Estimated by a model fitted to DFT

With surrogate r2SCAN+rVV10, we obtain for the hexagonal MgTe (10-10)/cubic AlSb (111)A interface a work of separation of 0.7 J m⁻².

With surrogate r2SCAN+rVV10, we obtain for the cubic YPd<sub>3</sub> (111)/hexagonal YCu<sub>5</sub> (0001) interface a work of separation of 3.4 J m⁻².

Calculations on Pnma PtGe(001) on Fm-3m Co2MnSn(100) with surrogate r2SCAN+rVV10 yield a work of separation of 3.3 J m⁻².

With surrogate r2SCAN+rVV10, we obtain for the orthorhombic Rh<sub>2</sub>S<sub>3</sub> (010)/cubic CsBr (110) interface a work of separation of 0.4 J m⁻².

With surrogate r2SCAN+rVV10, we obtain for the cubic K<sub>2</sub>O (110)/β-Mg<sub>2</sub>Si (110) interface a work of separation of 1.5 J m⁻².

With surrogate r2SCAN+rVV10, we obtain for the face-centered cubic Ag (110)/cubic BaSnO<sub>3</sub> (100) interface (remark: this method failed a lab check: work of separation) a work of separation of 1.3 J m⁻².

With surrogate r2SCAN+rVV10, we obtain for the cubic CoSi (110)/cubic RuAl (110) interface a work of separation of 4.5 J m⁻².

Calculations on the chalcopyrite AgAlTe<sub>2</sub> (110)/trigonal Li<sub>2</sub>CeP<sub>2</sub> (0001) interface with surrogate r2SCAN+rVV10 yield a work of separation of 0.4 J m⁻².

Calculations on the cubic LaPt<sub>2</sub> (100)/orthorhombic Bi<sub>2</sub>TeO<sub>6</sub> (110) interface with surrogate r2SCAN+rVV10 (remark: this method failed a lab check: work of separation) yield a work of separation of 4.2 J m⁻².

With surrogate r2SCAN+rVV10, we obtain for the rock-salt TbAs (100)/orthorhombic BaB<sub>2</sub>Se<sub>6</sub> (001) interface (remark: this method failed a lab check: work of separation) a work of separation of 0.4 J m⁻².

Calculations on the cubic Laves phase YPt<sub>2</sub> (111)/hexagonal TiB<sub>2</sub> (0001) interface with surrogate r2SCAN+rVV10 yield a work of separation of 5.6 J m⁻².

Calculations on the hexagonal MnAs (10-10)/tetragonal Mo<sub>2</sub>B (101) interface with surrogate r2SCAN+rVV10 yield a work of separation of 2.9 J m⁻².

Calculations on the cubic LaS (100)/half-Heusler LiAlGe (110) interface with surrogate r2SCAN+rVV10 (remark: this method failed a lab check: work of separation) yield a work of separation of 1.2 J m⁻².

With surrogate r2SCAN+rVV10, we obtain for CaMoO<sub>4</sub> (112) covered by CuPd (110) (remark: this method failed a lab check: a work of adhesion's change between two substrates) a work of separation of 0.8 J m⁻².

Calculations on the hexagonal Ru (0001)/hexagonal NbN (10-11) interface with surrogate r2SCAN+rVV10 yield a work of separation of 4.4 J m⁻².

Calculations on I-42d CuInTe2(110) on Fm-3m Ar(100) with surrogate r2SCAN+rVV10 yield a work of separation of 0.1 J m⁻².